Surrogate-model predictions

Crystal; Case; Theory; Result
zinc-blende ZnS; diffusion of the Re_Zn-V_Zn complex, -2 charge state; ML-estimated r²SCAN; migration barrier 1.79 eV
cubic Y2O3; Zr-As pair (Zr_Y–As_O); ML-HSE; binding energy (positive if they attract) (As_O(+5) + Zr_Y(+1) → As_O–Zr_Y(+6)) -0.75 eV